Approximate values: calculated results with some random noise added.

Going by approximate r2SCAN, the E(0/2-) - E_VBM for the (Ge_Zr + Ge_Zr) complex in baddeleyite (zirconia) should be 3.34 eV.
Evaluating the E(+/0) - E_VBM for S on N's site next to interstitial N in wurtzite GaN (P63mc) with approximate r2SCAN gives about 0.47 eV.
For the (Sn_In + V_Ga) complex in CuAu-type In₀.₅Ga₀.₅As (an ordered alloy) (remark: Sn_In–v_Ga can rearrange into a lower defect), approximate HSE06 gives the E(-/2-) - E_VBM as about 0.4 eV.
Property: E(+/0) - E_VBM; system: the (In_Si + Oᵢ) complex in diamond cubic silicon; approximate r2SCAN value: -0.6 eV.
System: interstitial F next to interstitial H in InGaZnO4 (P2/m, an ordered alloy); functional: approximate r2SCAN; E(+/0) - E_VBM: -0.16 eV.
